Neural-network predictions for real and hypothetical materials:

Formula & Symmetry & Case & Functional & Remark & Result \\
\hline
CaSr$_{2}$Al$_{2}$N$_{4}$ & Cm & - & ML-HSE06 & - & high-frequency dielectric constant 4.90 \\
SrLu2WO7 & P21/c & - & ML-r2SCAN & - & bulk modulus 137 GPa \\
junction between Ca$_{x}$Pb$_{1-x}$ZrO$_{3}$ (x = 0.5) and PbSnO$_{3}$, strained to KNbO$_{3}$ (001) & - & - & an ML model of a dielectric-dependent hybrid + SOC & this method failed a lab check & valence band step from PbSnO$_{3}$ to Ca$_{0.5}$Pb$_{0.5}$ZrO$_{3}$ 0.57 eV \\
ZrSi(210) with a K(110) overlayer & - & - & ML-r2SCAN+rVV10 & this method failed a lab check & ideal work of separation 0.83 J m-2 \\
InAlSn$_{3}$N$_{4}$ & P-3 & - & ML-r2SCAN+rVV10 & - & ω$_{p}$ 3.42 eV \\
S$_{2}$Br$_{2}$O$_{11}$ & P2$_{1}$/c & - & ML-r2SCAN+rVV10 & - & shear modulus 10.7 GPa \\
Mg$_{5}$Te$_{4}$S & I-4m2 & - & ML-HSE06 & - & predicted E$_{gap}$ 3.01 eV \\
ZrRh$_{4}$Al$_{5}$ & Amm2 & - & ML-r2SCAN & - & ω$_{p}$ 3.78 eV \\
Sc$_{4}$MgAs$_{4}$Te & P4/nmm & (Sc_Mg + Mg_Sc) defect complex, charge: 0 & ML-r2SCAN+rVV10 & - & swap energy ΔE$_{swap}$ for two nearby atoms 0.35 eV \\
Sr3Hf2O7 & Ccce & (100) surface & ML-RPBE & - & E$_{ad}$ of N using RPBE 2.22 eV \\
YZrNi$_{4}$Rh$_{2}$ & C2/m & - & ML-r2SCAN & - & ρ(300 K) 29.0 μΩ-cm \\
Fe(110) on BaO-ended BaSnO3(001) (cubic perovskite structure) & - & - & ML-r2SCAN+rVV10 with HSE06 band edges & - & Φ$_{Bn}$ -0.62 eV \\